Approximate values from a learned model (not simulated directly):

We ran ML-DFT-r2SCAN on CdCs2Ge (Cmcm) and found that its estimated Eg is 0.4 eV.
We ran an ML model of a dielectric-dependent hybrid with spin–orbit coupling on Na0.5Ag0.5TaO3/KTaO3 on SrTiO3(001) (remark: this method failed a lab check) and found that its conduction band lineup (KTaO3 measured from Na0.5Ag0.5TaO3) is -0.3 eV.
We ran ML-r²SCAN+rVV10 on C14H16F3NO2 (P-1) and found that its estimated Eg is 3.7 eV.
We ran ML-r²SCAN+rVV10 on Sr6Sb2AsP (P21/c) (T = 300 K) and found that its κ_lat without phonon-isotope scattering is 0.8 W m-1 K-1.
When InAs/Ge0.9375Sn0.0625 on Si0.9375Ge0.0625(001) is calculated with ML-HSE06 with spin–orbit coupling (remark: this method failed a lab check), the conduction band lineup (Ge0.9375Sn0.0625 measured from InAs) is 0.5 eV.
We ran ML-DFT-r2SCAN on HfZn4Sc2O4Se5 (I-4m2) and found that its formation energy from the elements is -2.0 eV atom⁻¹.
When magnesium incorporated on the lutetium sublattice in lutetium stannate (Fd-3m) is calculated with ML-r²SCAN with HSE06 band edges (remark: further charges may be stable), the (0/1-) CTL above the VBM is 1.0 eV.
When Te on Bi's site in BiInTe3 (Pnma) (in the growth that favours it most) is calculated with ML-r²SCAN+rVV10 with HSE06 band edges (remark: further charges may be stable), the defect formation enthalpy with the Fermi energy at midgap is 0.6 eV.
We ran ML-r²SCAN+rVV10 on the (110) surface of Sr6Ca2Al4Br25Cl3 (I4mm) and found that its valence band maximum below the vacuum level is 7.2 eV.
When Ge(110) with a PtTe overlayer is calculated with ML-DFT-r2SCAN, the interfacial energy is 0.3 J m⁻².
When tetragonal ZrO2(001)/monoclinic HfS3(001) is calculated with ML-r²SCAN+rVV10 with HSE06 band edges, the valence band lineup (ZrO2 measured from HfS3) is -1.9 eV.
When the interface between Mo(110) and SrHfO3(001) is calculated with ML-r²SCAN+rVV10 with HSE06 band edges, the Schottky barrier to the conduction band is 1.4 eV.
We ran ML-r²SCAN+rVV10 on Pnma MgB4(101) on P4/mbm YB4(110) (remark: this method failed a lab check) and found that its W_sep is 3.2 J m⁻².
We ran ML-DFT-r2SCAN on CdAlSbS (Pmn21) and found that its electronic part of the relative permittivity at the r²SCAN level is 7.7.
We ran ML-DFT-HSE06 on amorphous Sb61Sc32La7 oxide (remark: a learned potential made the glass) and found that its estimated electronic gap counting tail states is 4.0 eV.
When Sm2Ra2O5 (P-62m) is calculated with ML-DFT-r2SCAN (remark: 4f levels left out), the estimated Eg is 2.9 eV.